All results below come from a machine-learned surrogate that estimates what the named method would give; none is a calculation or measurement. Some random noise has been added.

The energy of segregation (dopant at the optimal interface site minus dopant in the semiconductor) that estimated r2SCAN meta-GGA assigns to a substitutional Ga atom located at the SiGe (100)/NbSi2 (CrSi2 type) boundary (remark: an idealized interface) is -0.89 eV.
Within the estimated HSE06 hybrid DFT approximation, the complex binding energy (positive = bound) for neutral defects for a vacancy of Si next to Ba on Si's site in diamond cubic Si (Fd-3m) takes the value about 3.24 eV.
For interstitial Co neighboring interstitial Ti (Coᵢ–Tiᵢ) in zinc blende boron nitride, estimated HSE06 hybrid DFT gives the binding energy of the complex (positive if bound) for neutral pair from neutral constituents as 4.14 eV.
In this work, the Eb (neutral defects, energy cost of separating the pair) for Te_O-Sn_In in bixbyite In₂O₃ (Ia-3, No. 206) at the estimated HSE06 hybrid DFT level is -0.4 eV.
The table lists the estimated r2SCAN meta-GGA interface segregation energy (referenced to the dopant inside the semiconductor, negative if the best interface site attracts it) for the N_i defect at the plane of contact between a-AlLaO3 and Ge (100) (remark: an idealized interface; a learned potential made the glass) as -2.3 eV.
Estimated HSE06 hybrid DFT | the 1NN complex of Li occupying one Te site with substitutional Se on the Mo site in monolayer MoTe2 | pair stabilization energy (energy saved by combining two neutral defects into a neutral complex) | 2.4 eV
Here the binding energy (positive if they attract) (between neutral defects) for H on Se's site next to P on Se's site in 2H-WSe2 (P63/mmc) is given by estimated HSE06 hybrid DFT as about 0.36 eV.
The short answer is that the estimated r2SCAN meta-GGA work of separation (relaxed, with the impurity staying on whichever surface gives the lower energy) for an overlayer of Al3Sc (111) on rock salt-type TaN (001) with a sheet density of 4.2e14 S atoms per cm² at the buried interface (remark: not checked against measurements) is 0.5 J/m².
The table lists the estimated r2SCAN meta-GGA energy of segregation (dopant at the optimal interface site minus dopant in the semiconductor) for one Al atom in an interstitial position at the plane of contact between ErSb and SiGe (110) (remark: an idealized interface) as about -3.4 eV.
The estimated HSE06 hybrid DFT value of the attachment energy (one extra neutral interstitial joining a neutral cluster, positive if bound) for α-Ge containing a single Na interstitial attached to the vacancy-dopant cluster In4V is about 1.1 eV.
Estimated HSE06 hybrid DFT | a substitutional titanium dopant paired with a substitutional fluorine dopant in silicon-I | binding energy (positive if they attract) (between neutral defects) | 2.6 eV
With exchange and correlation described by estimated r2SCAN meta-GGA, the best-site segregation energy for the K/Si (111) heterointerface hosting the Nb interstitial (remark: an idealized interface) is -1.17 eV.
